# Estimates from a network trained on simulations (not first-principles results)

Crystal & Functional & Remark & Bond length averaged over all bonds [angstrom] \\
\hline
amorphous 65.3ZrO2·21.1TiO2·5.3B2O3·8.4HfO2 & ML-r²SCAN+rVV10 & a learned potential made the glass & 2.061 \\
a-C86H14 (at.%, 3.156 g/cm3) & ML-r²SCAN+rVV10 & a learned potential made the glass & 1.514 \\